Estimated by a model fitted to DFT

| Crystal | Space group | Case | Theory | Result |
|---|---|---|---|---|
| SiC | - | Cd_C–V_C complex in the -2 charge state, 4H | ML-predicted r2SCAN | kinetic barrier to long-range diffusion 4.55 eV |
| ZrN | Fm-3m | Li hopping via vacancies, rock-salt, on Zr's site, paired with a vacancy of Zr | ML-r2SCAN | energy barrier for diffusion (excluding formation) 3 eV |